Formula & Space group & System & Method & Remark & Result \\
\hline
Al$_2$AsN & P-4m2, No. 115 & manganese atom occupying an aluminum lattice site & ML-r2SCAN with HSE06 band edges & further charges may be stable & (0/−1) level relative to the valence band maximum 0.84 eV \\
body-centered cubic Mo & - & dilute limit of Ta doping & ML-DFT (r2SCAN) & - & solution energy relative to the elemental solute -0.67 eV \\
TlSr$_2$LiO$_5$ & P4/mmm, No. 123 & - & ML-r2SCAN+U & - & effective mass of a hole (m*$_h$) 2.10 m0 \\
Ca$_3$TiCu$_4$Cl$_2$O$_7$ & P1, No. 1 & - & ML-r2SCAN+rVV10 & - & effective mass of a hole (m*$_h$) 2.06 m0 \\
Mg3ZnO4 & P4/mmm & Cl on O's site & ML-r2SCAN with HSE06 band edges & further charges may be stable & (+1/0) level relative to the valence band maximum 4.53 eV \\
glassy As$_{29}$P$_{23}$Te$_{18}$Se$_{30}$ & - & - & ML-r2SCAN+rVV10 & a learned potential made the glass & elastic modulus (E) 19.0 GPa \\
Fm-3m Cu(111) on P-4m2 Si3Ge(112) [diamond structure (110)] & - & - & ML-r2SCAN+rVV10 with HSE06 band edges & this method failed a lab check & electron barrier height 0.46 eV \\
Ba$_2$Au$_3$AlGe$_4$ (110) surface & P-4m2, No. 115 & - & ML-RPBE & - & adsorption energy of atomic hydrogen at the GGA-RPBE level -0.14 eV \\
amorphous B54Si32Cu14 at 2.459 g/cm³ & - & - & ML-r2SCAN+rVV10 & a learned potential made the glass & elastic modulus (E) 183 GPa \\
Pm-3m CoAl(110) on I4/mmm Tb2O2Te(103) & - & - & ML-r2SCAN+rVV10 & this method failed a lab check & interface separation energy 1.42 J m⁻² \\
AlRhZrO$_5$ (010) surface & Pbam, No. 55 & - & ML-r2SCAN+rVV10 & - & IP 6.07 eV \\
Y$_7$C$_3$OI$_6$ (001) surface & Pmma, No. 51 & - & ML-r2SCAN+rVV10 & - & specific surface energy 0.13 J m⁻² \\